Estimates, from a fitted model

# ML-estimated fundamental gap [eV]; ML-estimated thermal conductivity [W/(m K)]
ZnHBr: 4.79 1.77
Ba0.8Sr0.2Te (Fm-3m): 3.13 2.57
HgFe0.05Mn6.95O12: 1.28 3.54
Zn0.96Mn0.04S: 3.59 10.4
Rb2MnH9: 3.54 1.73
Sn3WS6: 1.34 1.34
Ge0.02Si1.98NCl5: 6.59 1.72
Yb9V3Ga4N12O9: 2.11 4.98
AgCsHgSiSe4: 1.88 0.275
AgAl0.13Ga0.87O2: 2.61 4.03
LaAgSeO: 2.34 1.76
AuPO4: 2.65 7.2
LiCl0.24Br0.76: 7.52 1.40
MnS1.97O0.03 (Pa-3): 1.99 3.52
La4NSe3Cl3: 2.95 1.24
Rb1.56Mn1.19Ti6.81O16: 2.23 2.06
NaEuSe2: 1.42 1.90
La4Ag5Sb4IrS20: 1.42 0.57
Cu3Nb0.01Ta0.99Se2S2: 2.50 2.90
BaMg2N2: 2.32 4.45
KZn4B2.82Ga0.18O9: 2.41 3.58
ordered Zn0.25Hg0.75Cr2S4: 1.41 2.44
LaAsS: 0.86 2.07
K2Te0.99Se0.01I6: 1.41 0.493